Estimates for ideal, clean interfaces

Calculations on γ-Ca₂GeO₄(010) on rhombohedral ZnSnF₆(011̄2) with estimated r2SCAN+rVV10 yield a work of separation of 1.14 J/m².
With estimated r2SCAN+rVV10, we obtain for Zr(0001) on ZrO2(001) (tetragonal zirconia structure) (remark: this method failed a lab check: a work of adhesion's change between two substrates) a work of separation of 2.63 J/m².
With estimated r2SCAN+rVV10, we obtain for rhombohedral Ca₂PI(0001) on cubic LiBr(110) a work of separation of 0.17 J/m².
Calculations on P-4m2 CdZnTe2(001) [zincblende (100)] on Fm-3m MgO(100) with estimated r2SCAN+rVV10 yield a work of separation of 0.37 J/m².
Calculations on tetragonal MoO₂(101) on tetragonal CdSnAs₂(101) with estimated r2SCAN+rVV10 (remark: this method failed a lab check: work of separation) yield a work of separation of 0.66 J/m².
Calculations on a NiAl(110)/β-YF3-type YF₃(001) stack with estimated r2SCAN+rVV10 (remark: this method failed a lab check: a work of adhesion's change between two substrates) yield a work of separation of 0.64 J/m².
With estimated r2SCAN+rVV10, we obtain for body-centered cubic Ta(110) on hexagonal SrAgP(101̄0) (remark: this method failed a lab check: work of separation) a work of separation of 2.28 J/m².
Calculations on calcium ferrite-type SrIn₂O₄(101) on trigonal HfSe₂(0001) with estimated r2SCAN+rVV10 yield a work of separation of 0.27 J/m².
With estimated r2SCAN+rVV10, we obtain for a Fe(110)/Ta-ended TaN(0001) (ε-TaN type) stack (remark: this method has passed no lab check, and failed one on pairs that react) a work of separation of 5.6 J/m².
With estimated r2SCAN+rVV10, we obtain for Pm-3m NdZn(111) on I41/amd WB(001) a work of separation of 3.08 J/m².
Calculations on body-centered cubic V(100) on orthorhombic CaAg(010) with estimated r2SCAN+rVV10 yield a work of separation of 1.96 J/m².
With estimated r2SCAN+rVV10, we obtain for hexagonal Pm(0001) on tetragonal CrO₂(110) a work of separation of 3.83 J/m².
With estimated r2SCAN+rVV10, we obtain for CrB-type TaB(001) on monoclinic TaAs₂(101̄) a work of separation of 2.76 J/m².
With estimated r2SCAN+rVV10, we obtain for Pnma NiSi(111) on P63/mmc Pm(0001) a work of separation of 3.44 J/m².
Calculations on P63mc ZnO(10-10) on I4/mmm K2HgO2(001) with estimated r2SCAN+rVV10 yield a work of separation of 0.45 J/m².
Calculations on tetragonal HfH₂(101) on rhombohedral PdCoO₂(011̄2) with estimated r2SCAN+rVV10 yield a work of separation of 2.87 J/m².
Calculations on cubic LaNi₂(111) on hexagonal CdSe(0001)B with estimated r2SCAN+rVV10 (remark: this method failed a lab check: work of separation) yield a work of separation of 2.14 J/m².
With estimated r2SCAN+rVV10, we obtain for δ-TaNi₃(010) on rhombohedral BaSiF₆(101̄0) (remark: this method failed a lab check: work of separation) a work of separation of 0.51 J/m².
With estimated r2SCAN+rVV10, we obtain for R-3m PdCoO2(0001) on Pm-3m YZn(100) a work of separation of 6.22 J/m².
With estimated r2SCAN+rVV10, we obtain for L12-ordered CuAu₃(100) on body-centered cubic Ta(110) a work of separation of 4.47 J/m².
With estimated r2SCAN+rVV10, we obtain for Fm-3m Cu(100) on Pnma Ca2Si(001) (remark: this method failed a lab check: work of separation) a work of separation of 1.98 J/m².
Calculations on body-centered cubic W(110) on SiO₂(101) (I4̄2d) with estimated r2SCAN+rVV10 (remark: this method failed a lab check: work of separation) yield a work of separation of 2.53 J/m².
With estimated r2SCAN+rVV10, we obtain for orthorhombic Mo₂C(111) on monoclinic ScNbO₄(111̄) (remark: this method failed a lab check: work of separation) a work of separation of 2.2 J/m².
Calculations on tetragonal Nb₅Si₃(100) on t-HfO₂(001) with estimated r2SCAN+rVV10 (remark: this method failed a lab check: work of separation) yield a work of separation of 2.07 J/m².